ML estimates for known or invented materials:

When Ba3 O6 P2 (P$\bar{1}$) is calculated with ML-r2SCAN+U, the m$_e$* is 2.37 m_0.